Machine-learning estimates, not calculations

| Compound | Theory | Remark | W_sep [J m-2] |
|---|---|---|---|
| TiSi2(111) (Fddd) covered by NbAs2(001) (C2/m) | ML-r²SCAN+rVV10 | - | 2.8 |
| YOF(0001) (R-3m) covered by La2GeI2(0001) (R-3m) | ML-r²SCAN+rVV10 | - | 0.2 |
| Sn(100)/sinoite-structured Si2N2O(110) interface | ML-r²SCAN+rVV10 | this method failed its lab check | 1.1 |
| ZrSi2(021) (Cmcm) covered by LuMg(100) (Pm-3m) | ML-r²SCAN+rVV10 | - | 2.9 |
| Ta2GaC(0001) (P6_3/mmc) covered by Ni3N(0001) (P6_322) | ML-r²SCAN+rVV10 | - | 5.7 |
| P63/mmc Zr2InN(0001) on P63/mcm Zr5Al3C(0001) | ML-r²SCAN+rVV10 | - | 3.5 |
| SrSn2As2(0001) (R-3m) covered by Cu(111) (Fm-3m) | ML-r²SCAN+rVV10 | - | 1.3 |
| NdHg(110) (Pm-3m) covered by Zr3Si(110) (P4_2/n) | ML-r²SCAN+rVV10 | - | 2.5 |
| Cu2CdGeTe4(103) (I-42m) covered by Y2BiO2(001) (I4/mmm) | ML-r²SCAN+rVV10 | this method failed a lab check: work of separation | 2.4 |
| F-43m GaP(100) on P-4m2 AlInP2(001) [zincblende (100)] | ML-r²SCAN+rVV10 | - | 2 |
| RbPrSe2(10-14) (R-3m) covered by TiAl3(001) (I4/mmm) | ML-r²SCAN+rVV10 | this method failed a lab check: work of separation | 1 |
| IrO2(110) (P4_2/mnm) covered by SrHg(100) (Pm-3m) | ML-r²SCAN+rVV10 | - | 3.4 |
| Fm-3m Al(100) on I-42d CuInSe2(103) | ML-r²SCAN+rVV10 | this method failed a lab check: work of separation | 1.1 |
| SnO2(100) (P4_2/mnm) covered by CoF2(101) (P4_2/mnm) | ML-r²SCAN+rVV10 | - | 1.6 |
| P-3m1 TiTe2(0001) on Pm-3m RbCaF3(100) | ML-r²SCAN+rVV10 | this method failed a lab check: work of separation | 0.2 |
| TiN(001)/Si-terminated W5Si3-structured W5Si3(110) interface | ML-r²SCAN+rVV10 | this method has passed no lab check, and failed one on pairs that react | 1.4 |
| HfO2(111) (Fm-3m) covered by AlB2(0001) (P6/mmm) | ML-r²SCAN+rVV10 | this method failed a lab check: work of separation | 1 |
| P4/mmm MnPt(110) on Pnma IrSi(010) | ML-r²SCAN+rVV10 | - | 3.6 |
| HoTl(110) (Pm-3m) covered by HfB2(10-11) (P6/mmm) | ML-r²SCAN+rVV10 | - | 2.7 |
| Fd-3m TiW(100) [bcc (100)] on P4/mmm FePt(001) | ML-r²SCAN+rVV10 | - | 5.2 |
| Sr2PdO3(001) (Immm) covered by Hf5Si3(0001) (P6_3/mcm) | ML-r²SCAN+rVV10 | this method failed a lab check: work of separation | 2.1 |
| Rb2S(111) (Fm-3m) covered by Ca4Bi2O(001) (I4/mmm) | ML-r²SCAN+rVV10 | - | 0.4 |
| PtO2(010) (Pnnm) covered by Ga2Se3(010) (Cc) | ML-r²SCAN+rVV10 | - | 1.3 |
| TaNi3(010) (Pmmn) covered by WC(10-10) (P-6m2) | ML-r²SCAN+rVV10 | - | 4.8 |
| Rh2S3(010) (Pbcn) covered by Na(110) (Im-3m) | ML-r²SCAN+rVV10 | this method failed a lab check: work of separation | 1.6 |
| CaSe(100) (Fm-3m) covered by BaSnO3(110) (Pm-3m) | ML-r²SCAN+rVV10 | - | 0.8 |
| Ti2O(01-11) (P-3m1) covered by In(101) (I4/mmm) | ML-r²SCAN+rVV10 | - | 2 |
| AlSb(111)B (F-43m) covered by Ga2O3(0001) (R-3c) | ML-r²SCAN+rVV10 | - | 1.8 |
| SrZn2As2(10-11) (P-3m1) covered by ScAlN2(010) (Pmc2_1) [wurtzite (10-10)] | ML-r²SCAN+rVV10 | - | 1.4 |
| CuAlO2(01-12) (R-3m) covered by Re(10-10) (P6_3/mmc) | ML-r²SCAN+rVV10 | this method failed a lab check: work of separation | 1.9 |
| R-3m Ba2NF(10-14) on Fm-3m PrN(100) | ML-r²SCAN+rVV10 | - | 0.9 |
| P63/mmc Hf2S(0001) on Pm-3m ThRh3(111) | ML-r²SCAN+rVV10 | - | 4.6 |